Neural-network predictions for real and hypothetical materials

ML-r2SCAN+rVV10 gives a-Sn-Ba-Ge-O (cation ratio Sn:Ba:Ge = 55:36:9) (remark: a learned potential made the glass) a formation energy of -2.15 eV/atom. ML-r2SCAN+rVV10 predicts that CuTlTeS3 in P2_13 (at 300 K) has an isotopically pure lattice thermal conductivity of 0.36 W/(m K). ML-r2SCAN with hybrid band edges predicts that GaP covered by amorphous Nb0.7La0.3O2.2 (remark: a learned potential made the glass; this method failed a lab check) has an electron barrier of 0.50 eV. ML-r2SCAN gives Mo/V site exchange in MoV8 in I4/mmm (charge: 0) an energy to exchange two nearby atoms of -0.18 eV. ML-r2SCAN predicts that EuNaAs2O7 in P2_1/c (remark: without LO-TO splitting) has a highest zone-center phonon of 946 cm⁻¹. ML-r2SCAN+rVV10 gives Mg2Ge2Sb3P in C2 a mean lattice thermal conductivity with one isotope of each element at 300 K by the Boltzmann equation in r2SCAN of 8.1 W/(m K). ML-r2SCAN+rVV10 with HSE06 band edges gives V2MoO8(010) contacted by NiSi2(110) (remark: this method failed a lab check) an electron barrier of -0.10 eV. ML-r2SCAN predicts that Zr4Cu3Ge4Ir2Pt2 in I4/mmm has a shear modulus of 75 GPa. ML-r2SCAN gives a-SiO2/(Lu,Eu)O_x/a-HfO2 (Lu:Eu = 50:50 in the interlayer) (remark: a learned potential made the glass; this method failed a lab check; the HfO2 is largely crystalline) a threshold shift of -0.349 V. ML-r2SCAN+rVV10 predicts that a-Si32.2W5.7O23.6N38.5 (remark: a learned potential made the glass) has a formation energy of -1.61 eV/atom. ML-r2SCAN gives the Ru2ScBC(010) surface in Cmcm a surface energy of 2.17 J/m². ML-r2SCAN, quasi-harmonic to first order gives Pd4TiP2 in P4_2/mnm a mean linear thermal expansion at 300 K by r2SCAN of 12.7 10⁻⁶/K.